# A fitted model's guesses for known or invented materials (not calculations)

TcPdGa2 (P4/mmm)
functional: ML-r2SCAN meta-GGA
ΔHf: -0.4 eV per atom

Si3Zr3N8 (Pmmn)
functional: ML-HSE06 hybrid DFT
ΔHf: -1.3 eV per atom